crystal; symmetry; theory; remark; result
amorphous P37Al35Si28 oxide; -; ML-r2SCAN with HSE06's shift; "a learned potential made the glass; this method failed a lab check"; estimated band gap energy by the Tauc method 7.18 eV
tetragonal FeMn₂TaC; No. 123; ML-DFT (r2SCAN); -; intrinsic resistivity at 300 K 26.3 μΩ-cm